Crystal & Functional & Remark & Conduction band lineup (insulator measured from the semiconductor) [eV] \\
\hline
a-Al2Sr2O5 deposited on GaSb & ML-r2SCAN with hybrid band edges & a learned potential made the glass; this method failed a lab check & 2.16 \\
a-Si0.8Ho0.2O1.9 deposited on 1L-WS2 & ML-r2SCAN with hybrid band edges & a learned potential made the glass; this method failed a lab check; 4f levels left out & 2.44 \\
a-TbO2 deposited on InAlAs2 & ML-r2SCAN with hybrid band edges, after melting in r2SCAN & this method failed a lab check; 4f levels left out & 1.62 \\
a-YO1.29N0.14 deposited on GaN & ML-r2SCAN with hybrid band edges & a learned potential made the glass; this method failed a lab check & 1.22 \\
a-Hf0.6Ga0.4O1.1N0.47 deposited on GaN & ML-r2SCAN with hybrid band edges & a learned potential made the glass; this method failed a lab check & 1.08 \\
a-Nb0.8Si0.2O2.4 deposited on 1L-MoS2 & ML-r2SCAN with hybrid band edges & a learned potential made the glass; this method failed a lab check & 0.46 \\
a-Lu0.9Ta0.1O1.6 deposited on 1L-MoSe2 & ML-r2SCAN with hybrid band edges & a learned potential made the glass; this method failed a lab check & 2.75 \\
amorphous B0.9Al0.1O1.5 on InP & ML-r2SCAN with hybrid band edges & a learned potential made the glass; this method failed a lab check & 4.94 \\
a-Ta0.9Pr0.1O2.4 deposited on GaN & ML-r2SCAN with hybrid band edges & a learned potential made the glass; this method failed a lab check; 4f levels left out & 1.36 \\
a-Al0.8Si0.2O1.37N0.15 deposited on 1L-MoTe2 & ML-r2SCAN with hybrid band edges & a learned potential made the glass; this method failed a lab check & 1.52 \\
amorphous Nd0.7Dy0.3O1.5 on 4H-SiC & ML-r2SCAN with hybrid band edges & a learned potential made the glass; this method failed a lab check; 4f levels left out & -0.26 \\
amorphous Mg0.7B0.3O0.84N0.21 on 4H-SiC & ML-r2SCAN with hybrid band edges & a learned potential made the glass; this method failed a lab check & 0.47 \\